Estimates, from a fitted model

Columns: ML-estimated thermal conductivity κ [W m⁻¹ K⁻¹]; ML-estimated θ_D [K]; ML-estimated energy of formation [eV/atom]; ML-estimated highest phonon frequency [cm⁻¹]; ML-estimated rigidity modulus [GPa]
Co2O is 19, 363, -0.69, 467, 45.2
Cu3NbS3.19Se0.81 is 3.0, 284, -0.69, 430, 26.8
Cd0.95Ga0.05O is 5.6, 330, -1.36, 396, 44.2
FPbS3SbSr is 0.72, 211, -1.44, 371, 20.4
EuHg2Sb2 is 1.3, 145, -0.49, 135, 17.2
hexagonal Na0.75Mn0.92Mg0.08O2 (P6_3/mmc, #194) is 3.2, 514, -2.06, 681, 56
Y0.95Dy0.05Cl3 is 1.6, 202, -2.63, 309, 9.9
orthorhombic Ca5F22Ge3 (P2_12_12, #18) is 2.2, 357, -3.47, 664, 23.8
cubic Cu3NbS3.88Se0.12 (P-43m, #215) is 3.7, 290, -0.71, 429, 25.5
Cd0.672Zn0.168Be0.04Mg0.12Se is 2.0, 203, -0.81, 378, 17.8
Ca2MgP2 is 3.0, 415, -1.21, 341, 33.9
FeNb2S4 is 3.0, 363, -1.12, 412, 55
Al0.57Ga0.43As is 17, 360, -0.52, 373, 43.6
Rb2S0.02Te0.98 is 1.7, 121, -1.20, 93.7, 5.5
Eu2W2O7 (Fd-3m) is 2.8, 374, -2.81, 696, 65
CsMn2S3 is 1.5, 204, -1.17, 364, 13.3
cubic Eu3O12Sc5 (Ia-3d, #230) is 5.2, 508, -3.79, 688, 80
Ga5O12Yb3 is 5.9, 507, -2.86, 772, 84
HoOS2Sb is 1.9, 247, -1.84, 511, 31.9
H4O4Pt is 3.6, 354, -0.86, 2619, 28.9
monoclinic Sc1.13Yb0.87Si2O7 (C2/m, #12) is 5.2, 568, -3.52, 1093, 71
Al2K4O11Zn6 is 3.1, 409, -2.20, 754, 35.1
CoBiBr2O is 1.1, 154, -0.88, 515, 15.1
Tl0.95Na0.05AgSe is 0.24, 130, -0.27, 178, 12.3